Surrogate-model predictions

ML-HSE06 run on hexagonal La2O3 (space group P-3m1), Mn interstitial beside Be on the La site finished: fixed-charge binding energy for Be_La(-1) + Mn_i(+2) → Be_La–Mn_i(+1) = 1.61 eV
estimated HSE06 run on α-quartz SiO2, Y_Si substitutional defect next to the Zn-on-Si substitution finished: pair binding energy for a Fermi level at the conduction band's bottom = -1.76 eV